Crystal	Space group	Method	m<sub>h</sub>* [m0]
Sr<sub>3</sub>Al<sub>2</sub>O<sub>6</sub> (strontium aluminum oxide)	I4/mmm	ML-DFT (r2SCAN)	1.16
Ca<sub>7</sub>MgU<sub>7</sub>MnF<sub>46</sub>	P31m	ML-r²SCAN+U	48
Cs<sub>2</sub>ZnTe<sub>2</sub> (cesium zinc telluride)	Ibam	ML-r²SCAN+rVV10	1.88
CoMn<sub>2</sub>(TaO<sub>4</sub>)<sub>3</sub>	P-1	ML-r²SCAN+U	4.8